Learned estimates of DFT results for known or invented materials (not first-principles results)

| crystal | symmetry | theory | hole eff. mass [m0] |
|---|---|---|---|
| Ca2SrSbCl3 | P4/mmm, tetragonal | ML-r2SCAN+rVV10 | 0.45 |